Machine-learning estimates, not calculations

Al2O3 [C2/m], Re_Al + V_Al complex with charge -2, θ-phase by surrogate r2SCAN → migration enthalpy 2.93 eV
zircon (ZrSiO4), nearest-neighbor pair of substitutional calcium on the silicon sublattice and arsenic replacing a silicon atom by ML-predicted HSE06 (remark: shallow levels aren't counted) → thermodynamic +3/+2 level above the valence band 0.01 eV